Learned estimates of DFT results for real and hypothetical materials.

## VPd3 on InAlAs2(001)
ML-r2SCAN with HSE06 band edges results
remark: this method failed a lab check
electron injection barrier: 0.64 eV

## WN/6H-SiC (0001) stack
ML-r2SCAN with HSE06 band edges results
remark: this method failed a lab check
electron injection barrier: 0.68 eV